Machine-learning estimates, not calculations

formula	space group	system	functional	remark	result
germanium	-	P at a Ge site next to a Ni atom at an interstitial site	surrogate HSE06	-	binding energy of the neutral pair 0.02 eV
bulk 2H-MoS2	-	silicon substituting for molybdenum next to interstitial sodium	ML-HSE06	shallow levels aren't counted	0/-1 charge-state transition energy above the VBM 0.28 eV
2H-AlN	-	Be in place of one Al atom next to substitutional Te on the N sublattice	estimated HSE06	shallow levels aren't counted	position of the +1/0 level above the VBM 1.41 eV
GaN	-	Fe atom at an interstitial site in the 0 charge state, wurtzite	ML-r2SCAN	-	long-range migration barrier 0.88 eV
α-SnO	P4/nmm	vacancy on the O site beside a Nb_Sn substitution	ML-HSE06	-	binding energy (positive if they attract) (Nb_Sn(+1) + v_O(+2) → Nb_Sn–v_O(+3)) -0.32 eV
GaP	F-43m	F_P–V_P pair with charge +3, zinc-blende	ML-r2SCAN	-	diffusion barrier 2.41 eV
diamond cubic Si	Fd-3m	Mn_i-Ni_i complex	ML-predicted HSE06	-	charge-conserving binding energy for Mn_i(+2) + Ni_i(0) → Mn_i–Ni_i(+2) 0.22 eV
HfO2	P21/c	+3 state of the In interstitial, monoclinic	ML-HSE06	-	long-range migration barrier 2.36 eV
zinc-blende GaAs	F-43m	C at a site normally held by As paired with a single W atom replacing Ga at nearest-neighbour distance	ML-predicted HSE06	-	neutral-state association energy 1.44 eV
wurtzite ZnO	-	Mn atom at an interstitial site in charge state +1	estimated r2SCAN	-	kinetic barrier to long-range diffusion 0.98 eV
InGaZnO4	P2/m	P migration by the interstitial mechanism, ordered crystalline, charge -1	estimated r2SCAN	-	migration barrier 0.96 eV
beta-Ga2O3	C2/m	one Mo atom in place of a host Ga atom adjacent to a single O vacancy	surrogate HSE06	-	neutral-state association energy 0.4 eV
θ-Al2O3	-	Cd on Al's site next to interstitial H	ML-predicted HSE06	-	energy released by the reaction Cd_Al(0) + H_i(+1) → Cd_Al–H_i(+1) 0.36 eV
2H-WSe2	-	nearest-neighbour configuration of one Mg atom in place of a host W atom and N substituting for Se	ML-estimated HSE06	-	binding energy when E_F lies at the valence band's top 0.54 eV
SrTiO3	-	+2 state of Cd_i, tetragonal	surrogate r2SCAN	-	migration energy 0.88 eV
MgO	Fm-3m	Mn_Mg-V_Mg pair [-2], rock-salt	surrogate r2SCAN	-	migration enthalpy 1.99 eV
sinoite (Si2N2O)	-	Al on Si's site next to Cl on O's site	ML-HSE06	-	binding energy (attraction positive) for Al_Si(-1) + Cl_O(-1) → Al_Si–Cl_O(-2) -0.39 eV
rhombohedral LaAlO3	-	Li in place of one La atom paired with substitutional Na on the La sublattice	ML-predicted HSE06	-	binding energy in the neutral charge state 1.19 eV
zinc-blende ZnS	-	vacancy-assisted Si on Zn sites (with V_Zn) carrying total charge 0	surrogate r2SCAN	-	activation energy for migration 2.09 eV
Si3N4	P63/m	Ti on interstitial sites in charge state +1, β-phase	ML-r2SCAN	-	activation energy for migration 0.9 eV
ZrO2	P42/nmc	interstitial Cr in charge state +4, tetragonal	surrogate HSE06	-	migration barrier 1.95 eV
α-quartz SiO2	-	interstitial Si next to Cd occupying one Si site	surrogate HSE06	shallow levels aren't counted	CBM-referenced depth of ε(+1/0) 4.49 eV
4H-SiC	-	Cl_C-In_Si complex	surrogate HSE06	shallow levels aren't counted	ε(+2/+1) − E_V 2.2 eV
wurtzite BeO	-	Fe at a Be site paired with Ga substituting for Be	ML-predicted HSE06	-	binding energy (positive if they attract) (Fe_Be(+1) + Ga_Be(+1) → Fe_Be–Ga_Be(+2)) -0.73 eV
Sc2O3	Ia-3	W hopping via vacancies, bixbyite, on Sc's site, paired with a vacancy of Sc, charge 0	estimated HSE06	-	rate-limiting migration barrier 3.39 eV
zinc-blende InP	-	Te_P-Ti_In pair	ML-HSE06	shallow levels aren't counted	E(+2/+1) − E_VBM 0.52 eV
ZnTe	F-43m	+1 state of interstitially diffusing As, zinc-blende	ML-estimated HSE06	-	diffusion barrier 0.59 eV
rutile TiO2	P42/mnm	1NN complex of substitutional O on the Ti site with Na at an interstitial site	ML-estimated HSE06	shallow levels aren't counted	(0/-1) level measured from the valence band maximum 2.61 eV
A-type La2O3	-	Cd_La-Co_i pair	estimated HSE06	-	complex binding energy with E_F at mid-gap 0.72 eV
zinc-blende ZnSe	F-43m	Sr at a site normally held by Zn in the first coordination shell of Fe at an interstitial site	ML-estimated HSE06	-	fixed-charge binding energy (q = +1) 0.15 eV
diamond (C)	-	Cr_C-Fe_i complex	surrogate HSE06	-	pair binding energy (Cr_C(+1) + Fe_i(+1) → Cr_C–Fe_i(+2)) 0.68 eV
Cu2O	-	interstitially diffusing Sn in charge state +4, cuprite	ML-r2SCAN	-	kinetic barrier to long-range diffusion 1.12 eV